Q: What does ML-DFT-r2SCAN give for Na2Co5O10 in P-1?
A: The bulk modulus B0 is 83 GPa.

Task: estimate the ML-r2SCAN+rVV10 result for a Cu(001) coating on B-terminated MgB2(0001) (remark: this method failed a lab check).
Answer: work of separation (WoS) 4.26 J/m²

Task: estimate the ML-r2SCAN+rVV10 result for Tl3AgU2S6(110) in C2/m, monoclinic.
Answer: surface energy γ 0.50 J/m²

Q: What does ML-DFT-r2SCAN give for amorphous Ag15Sb22Si8S55 (remark: a learned potential made the glass)?
A: The DC dielectric constant is 16.3.

Task: estimate the ML-r2SCAN with HSE06's shift result for amorphous As37Sb14Ge13Se36 (remark: a learned potential made the glass; this method failed a lab check).
Answer: estimated Eg (Tauc) 0.99 eV

Q: What does ML-r2SCAN+rVV10 give for LaMnSn2Se5 in Cmc21, orthorhombic?
A: The heat of formation is -0.99 eV atom⁻¹.

Task: estimate the ML-r2SCAN+U result for Rb2Mn(CO3)2 in R-3m, rhombohedral.
Answer: estimated band-gap energy 4.20 eV

Task: estimate the ML-DFT-r2SCAN result for amorphous 83.5Al2O3-16.5BaO (mol%) (remark: a learned potential made the glass).
Answer: DC dielectric constant 8.9

Task: estimate the ML-r2SCAN with HSE06 band edges result for CaMg2 in contact with c-BN(001) (remark: this method failed a lab check).
Answer: Schottky barrier Φn 3.16 eV

Q: What does ML-DFT-r2SCAN give for Tl2AgAl3Ge3O12 in P3?
A: The high-frequency dielectric constant ε∞ (r2SCAN) is 3.13.

Task: estimate the ML-DFT-r2SCAN result for amorphous 81.1SiO2-11.1B2O3-7.8MgO (mol%) (remark: a learned potential made the glass).
Answer: DC dielectric constant 4.03

Task: estimate the ML-DFT-r2SCAN result for a-Si0.75Ca0.25O1.251N0.333 (remark: a learned potential made the glass).
Answer: per-atom formation energy -2.60 eV atom⁻¹

Q: What does ML-DFT-r2SCAN give for Ca2BiTiO6(111) in P-1, triclinic?
A: The IP is 5.43 eV.

Task: estimate the ML-DFT-HSE06 result for Cu4CrSe4 in I-42m, tetragonal.
Answer: estimated band-gap energy 0.00 eV

Q: What does ML-r2SCAN+rVV10 with HSE06 band edges give for a Bi(0001) coating on polar orthorhombic hafnia-type ZrO2(110)?
A: The Schottky barrier Φn is 2.56 eV.

Task: estimate the ML-r2SCAN with HSE06 band edges result for S at the Al position in Nb2Al15Ga3Os10 in C2, monoclinic (in the growth that favours it most) (remark: further charges may be stable).
Answer: defect formation energy with EF halfway between the VBM and CBM 2.77 eV